# Learned estimates of DFT results

With ML-DFT (r2SCAN), we obtain for Ti3Fe4B3MoW4 (P4/mmm, No. 123) an elastic stiffness constant C66 of 148.6 GPa.

Calculations on ScErCo4Ge4 (P4/mmm, No. 123) with ML-DFT (r2SCAN) yield an elastic stiffness constant C66 of 80.4 GPa.

Calculations on HfMnCo4Al2 (P4, No. 75) with ML-DFT (r2SCAN) yield an elastic stiffness constant C66 of 83.6 GPa.

With ML-DFT (r2SCAN), we obtain for CePdIn4 (Cmcm, No. 63) an elastic stiffness constant C66 of 31.6 GPa.

With ML-DFT (r2SCAN), we obtain for UMnSb11 (C2/m, No. 12) an elastic stiffness constant C66 of 30.1 GPa.

With ML-r²SCAN+rVV10, we obtain for Cs2TeI4Br2 (I4/mmm, No. 139) an elastic stiffness constant C66 of 7.4 GPa.

With ML-DFT (r2SCAN), we obtain for Ni2PdIrSi2 (P4mm, No. 99) an elastic stiffness constant C66 of 125.2 GPa.

With ML-r²SCAN+U, we obtain for ScMoO4 (Cmmm) an elastic stiffness constant C66 of 38.2 GPa.

Calculations on KFTi2O4 (P2_1/c, No. 14) with ML-r²SCAN+rVV10 yield an elastic stiffness constant C66 of 46.3 GPa.

With ML-DFT (r2SCAN), we obtain for Co2HfGe (Cmcm, No. 63) an elastic stiffness constant C66 of 95.2 GPa.

With ML-r²SCAN+rVV10 and r²SCAN, we obtain for Sr2NiP2 (Cmc2_1, No. 36) an elastic stiffness constant C66 of 35.5 GPa.

Calculations on Mn(SO2)2(AsF6)2 (Fdd2, No. 43) with ML-r²SCAN+U and HSE06 yield an elastic stiffness constant C66 of 6.1 GPa.

Calculations on Ti5TaC2N4 (Cmmm, No. 65) with ML-DFT (r2SCAN) yield an elastic stiffness constant C66 of 194.0 GPa.

Calculations on H3PO4 (P21/c) with ML-r²SCAN+rVV10 yield an elastic stiffness constant C66 of 16.0 GPa.

With ML-DFT (r2SCAN), we obtain for Ca5MgZn4 (P4/mmm) an elastic stiffness constant C66 of 32.2 GPa.

With ML-r²SCAN+rVV10, we obtain for ZrHfBi4 (I422) an elastic stiffness constant C66 of 51.0 GPa.

With ML-DFT (r2SCAN), we obtain for BaMo2AsO10 (P-1, No. 2) an elastic stiffness constant C66 of 29.0 GPa.

With ML-r²SCAN+rVV10, we obtain for NpPa3Cu4Se16 (P1, No. 1) an elastic stiffness constant C66 of 25.4 GPa.

With ML-DFT (r2SCAN), we obtain for Sc4HfAg5 (P4/m) an elastic stiffness constant C66 of 42.0 GPa.

With ML-DFT (r2SCAN), we obtain for Hf2Nb2Ni12BPd4 (Pnma, No. 62) an elastic stiffness constant C66 of 98.0 GPa.

With ML-DFT (r2SCAN), we obtain for IrAu3Ge4 (Pm, No. 6) an elastic stiffness constant C66 of 51.1 GPa.

With ML-r²SCAN+rVV10, we obtain for N8H5FO4 (P21/m) an elastic stiffness constant C66 of 8.5 GPa.

With ML-DFT (r2SCAN), we obtain for Ru6AlSb (P4/mmm, No. 123) an elastic stiffness constant C66 of 128.2 GPa.

With ML-r²SCAN+rVV10, we obtain for MgBe4ZnCdBiAs2 (Cmc2_1, No. 36) an elastic stiffness constant C66 of 40.4 GPa.

Calculations on TiV5In4 (P4/mmm, No. 123) with ML-DFT (r2SCAN) yield an elastic stiffness constant C66 of 61.9 GPa.

Calculations on LaSc5Ga3Ge (Cmcm, No. 63) with ML-DFT (r2SCAN) yield an elastic stiffness constant C66 of 47.2 GPa.

Calculations on AtSe2I (C2/m, No. 12) with ML-r²SCAN+rVV10 yield an elastic stiffness constant C66 of 9.6 GPa.

Calculations on SF6 (Pnma) with ML-r²SCAN+rVV10 yield an elastic stiffness constant C66 of 3.5 GPa.

Calculations on ThZn4N4 (I4/m, No. 87) with ML-DFT (r2SCAN) yield an elastic stiffness constant C66 of 69.0 GPa.

Calculations on Au5AgSi (P4/mmm) with ML-DFT (r2SCAN) yield an elastic stiffness constant C66 of 27.2 GPa.

Calculations on Sc5Te2 (C2/c) with ML-DFT (r2SCAN) yield an elastic stiffness constant C66 of 29.9 GPa.

With ML-r²SCAN+U, we obtain for MnZrGeO6 (P4_2nm, No. 102) an elastic stiffness constant C66 of 225.5 GPa.